Machine-learning estimates, not calculations

estimated r2SCAN meta-GGA predicts that migration of the W interstitial in rutile titanium dioxide (q=+2) has a migration barrier of 1.93 eV. estimated HSE06 hybrid DFT predicts that migration of the Be(Y)–V(Y) pair in rhombohedral yttrium oxyfluoride (q=-4) has a migration barrier of 2.41 eV. ML-r2SCAN meta-GGA predicts that migration of the Pt interstitial in bixbyite indium oxide (q=0) has a migration barrier of 1.47 eV. ML-estimated r2SCAN meta-GGA gives O migration by the interstitial mechanism in C (Fd-3m) (diamond-cubic, charge +2) a migration barrier of 4.27 eV. ML-predicted r2SCAN meta-GGA gives migration of the Cu(Si)–V(Si) pair in fluorite-type cobalt disilicide a migration barrier of 1.69 eV. ML-estimated HSE06 hybrid DFT predicts that migration of the Mo interstitial in zinc-blende cadmium telluride (q=+3) has a migration barrier of 1.31 eV. ML-estimated HSE06 hybrid DFT predicts that migration of the Zn interstitial in zircon-type ZrSiO₄ (q=0) has a migration barrier of 0.19 eV. surrogate r2SCAN meta-GGA predicts that migration of the Lu interstitial in θ-alumina (q=+3) has a migration barrier of 1.62 eV. ML-predicted r2SCAN meta-GGA predicts that Zn migration by the vacancy mechanism in Ir (Fm-3m) (fcc, on Ir's site, paired with a vacancy of Ir) has a migration barrier of 2.34 eV. ML-HSE06 hybrid DFT gives migration of the P interstitial in wurtzite zinc oxide (q=+1) a migration barrier of 1.29 eV. ML-r2SCAN meta-GGA gives migration of the O(As)–V(As) pair in zinc-blende gallium arsenide (q=0) a migration barrier of 2.63 eV. ML-estimated HSE06 hybrid DFT gives Ba migration by the vacancy mechanism in InP (F-43m) (zinc-blende, on In's site, paired with a vacancy of In, charge -4) a migration barrier of 2.12 eV. surrogate r2SCAN meta-GGA predicts that Ti migration by the interstitial mechanism in BAs (F-43m) (zinc-blende, charge +4) has a migration barrier of 2.84 eV. surrogate r2SCAN meta-GGA gives migration of the Ag interstitial in orthorhombic disilicon dinitride oxide (q=-1) a migration barrier of 0.44 eV. surrogate r2SCAN meta-GGA predicts that migration of the Hf interstitial in zinc-blende ZnSe (q=+4) has a migration barrier of 1.72 eV. ML-predicted r2SCAN meta-GGA predicts that migration of the Nb interstitial in cuprite cuprous oxide (q=+3) has a migration barrier of 1.07 eV. ML-predicted r2SCAN meta-GGA predicts that migration of the Cr interstitial in zinc-blende boron nitride (q=+2) has a migration barrier of 2.54 eV. estimated r2SCAN meta-GGA predicts that migration of the Ge(Zr)–V(Zr) pair in rock-salt zirconium nitride has a migration barrier of 3.5 eV. ML-HSE06 hybrid DFT gives migration of the Cr interstitial in garnet YAG (q=+1) a migration barrier of 0.6 eV. ML-r2SCAN meta-GGA gives vanadium migration by the interstitial mechanism in GeO2 (P3121) (α-quartz, charge +5) a migration barrier of 1.11 eV. ML-r2SCAN meta-GGA predicts that migration of the Zr interstitial in α-quartz silica (q=0) has a migration barrier of 0.69 eV. ML-estimated r2SCAN meta-GGA gives W migration by the interstitial mechanism in SiC (P63mc) (4H, charge +2) a migration barrier of 2.36 eV. ML-predicted r2SCAN meta-GGA predicts that migration of the La(Ni)–V(Ni) pair in orthorhombic nickel monosilicide has a migration barrier of 2.67 eV. ML-estimated r2SCAN meta-GGA gives Ar migration by the interstitial mechanism in AlAs (F-43m) (zinc-blende, charge 0) a migration barrier of 1.13 eV. surrogate r2SCAN meta-GGA gives migration of the Au interstitial in zinc-blende gallium antimonide (q=-1) a migration barrier of 0.65 eV. ML-estimated r2SCAN meta-GGA gives migration of the Sr(Be)–V(Be) pair in wurtzite beryllium oxide (q=-2) a migration barrier of 2.39 eV. ML-predicted HSE06 hybrid DFT gives migration of the Mo(Zr)–V(Zr) pair in monoclinic zirconia (q=-2) a migration barrier of 3.13 eV. ML-r2SCAN meta-GGA gives Zn migration by the vacancy mechanism in NiSi2 (Fm-3m) (fluorite-type, on Si's site, paired with a vacancy of Si) a migration barrier of 1.79 eV. surrogate r2SCAN meta-GGA predicts that migration of the Br(O)–V(O) pair in monoclinic hafnium oxide (q=-1) has a migration barrier of 3.29 eV. estimated r2SCAN meta-GGA gives migration of the Co interstitial in fluorite-type calcium fluoride (q=0) a migration barrier of 0.99 eV. estimated HSE06 hybrid DFT gives migration of the Sn(Zn)–V(Zn) pair in zinc-blende ZnS (q=0) a migration barrier of 1.65 eV. ML-estimated r2SCAN meta-GGA gives migration of the Hf interstitial in ordered zinc-blende In₀.₅Ga₀.₅As (q=+1) a migration barrier of 1.18 eV.